All values below are estimates from a machine-learned model of what the named method would give, not calculations or measurements. Some random noise has been added.

For a substitutional Sb atom sitting between the RhGe (MnP type) film and the Si(001) surface (remark: an idealized interface), the energy of segregation (dopant at the optimal interface site minus dopant in the semiconductor) at the estimated r2SCAN level of theory is -1.0 eV.
Using estimated r2SCAN, we find that the interfacial dopant segregation energy for the H_i defect at the interface that Si(110) forms with RhSi (FeSi type) (remark: an idealized interface) is about -1.0 eV.
We report the estimated r2SCAN interface segregation energy (lowest-energy interface site minus semiconductor bulk site) for a single Ge atom replacing Si in the interfacial region of V2C/Si(001) (remark: an idealized interface) as -0.2 eV.
Modelling a vacancy whose nearest neighbours include two Zn and one Se in Si with estimated HSE06, one finds that the total binding energy (energy released on assembling the neutral cluster from isolated neutral defects) is 6.3 eV.
For the separation energy per unit area (after relaxation, impurity kept on the side that minimizes the energy) of the Rh(001)/PtCoO2(01-12) boundary decorated with 5.8 C atoms per square nanometre (remark: not checked against measurements), estimated r2SCAN yields 1.4 J/m^2.
At the estimated r2SCAN+rVV10 level, the film-substrate work of separation (including relaxation, with the impurity remaining on the surface where it is more stable) for a film of La(111) on Hf-terminated HfB2(0001) with 10.5 S atoms per square nanometre at the interface (remark: this method has passed no lab check, and failed one on pairs that react) is about 2.2 J/m^2.
Note that the estimated HSE06 complex binding energy (neutral pair from neutral constituents, positive = bound) for interstitial Mn next to interstitial W in 3C-SiC (F-43m) is 2.73 eV.
In estimated r2SCAN+rVV10, the separation energy per unit area (after relaxation, impurity kept on the side that minimizes the energy) associated with Pd(111) on TiN(110) with 7.9 atoms/nm² of Mg trapped beneath the film (remark: this method has passed no lab check, and failed one on pairs that react) is 3.30 J/m^2.
In estimated r2SCAN, the relaxed interfacial work of separation associated with the Ni(111)-on-RuO2(100) interface carrying 1.4e15 Cr atoms per square centimetre (remark: not checked against measurements) is 3.87 J/m^2.
At the estimated HSE06 level, the trap binding energy (last interstitial only, all species neutral, positive if trapped) for silicon containing S at an interstitial site attached to the B3V complex is 5.40 eV.
The entry for Pd at an interstitial site adjacent to As at the Ca position in cubic calcium fluoride (Fm3̄m) records the estimated HSE06 pair binding energy (neutral defects, > 0 is attractive) as 2.37 eV.
The binding energy (positive if they attract) (between neutral defects) for Sb on N's site next to interstitial Ru in wurtzite GaN (P63mc), according to estimated HSE06, is about 1.27 eV.
Applied to Cr at an interstitial site at the buried interface of ScSi-covered Ge(110) (remark: an idealized interface), estimated r2SCAN gives the minimum segregation energy (interface minus semiconductor interior, at the most favourable site) as -2.5 eV.
For substitutional P at the interface that SiGe3(001) forms with a-Hf0.7Ga0.3O1.85 (remark: an idealized interface; a learned potential made the glass), the minimum segregation energy (interface minus semiconductor interior, at the most favourable site) expected from estimated r2SCAN is -0.5 eV.
With exchange and correlation described by estimated r2SCAN, the relaxed work of separation (impurity left on the energetically preferred surface) for the Bi(0001)/C49-type TiSi2(010) interface after the addition of C at a coverage of 0.86 ML (remark: not checked against measurements) is 0.35 J/m^2.
